Approximate values from a learned model for known or invented materials

CaPdAuHf₂ (space group No. 129) by ML-r2SCAN -> interband imaginary permittivity ε″ at 1 eV 29.4
Sn₆AsTe₃Ru₂ (space group No. 12) by ML-r²SCAN+rVV10 -> interband imaginary permittivity ε″ at 1 eV 15.8
ScAgAs (space group No. 189) by ML-r2SCAN -> interband imaginary permittivity ε″ at 1 eV 14.9
Mg₄NiRh (space group No. 97) by ML-r2SCAN -> interband imaginary permittivity ε″ at 1 eV 26.0
Ti₅Cr₅CuPd (space group No. 40) by ML-r2SCAN -> interband imaginary permittivity ε″ at 1 eV 46.2
Sc₂MgPd (space group No. 123) by ML-r2SCAN -> interband imaginary permittivity ε″ at 1 eV 25.8
Ta₂Mo₂CN (space group No. 123) by ML-r2SCAN -> interband imaginary permittivity ε″ at 1 eV 27.9
ordered Ba₀.₅Ca₀.₅Ga (space group No. 63) by ML-r2SCAN -> interband imaginary permittivity ε″ at 1 eV 22.5
Ta₅Al₂Sn (space group No. 140) by ML-r2SCAN -> interband imaginary permittivity ε″ at 1 eV 32.4
Mg₂IrAu₆ (space group No. 2) by ML-r2SCAN -> interband imaginary permittivity ε″ at 1 eV 38.6
Y3Rh2Pd (space group P4/mmm) by ML-r2SCAN -> interband imaginary permittivity ε″ at 1 eV 28.4
Pd₂CuGa₈ (space group No. 12) by ML-r2SCAN -> interband imaginary permittivity ε″ at 1 eV 61
AlZn₉Cu₆Pd₆Pt₂ (space group No. 129) by ML-r2SCAN -> interband imaginary permittivity ε″ at 1 eV 27.1
Fe₃CoB₃ (space group No. 141) by ML-r2SCAN -> interband imaginary permittivity ε″ at 1 eV 35.9
Ca₂Au₅Si₃ (space group No. 99) by ML-r2SCAN -> interband imaginary permittivity ε″ at 1 eV 30.4
La₂Ni₄AlSi (space group No. 164) by ML-r2SCAN -> interband imaginary permittivity ε″ at 1 eV 21.8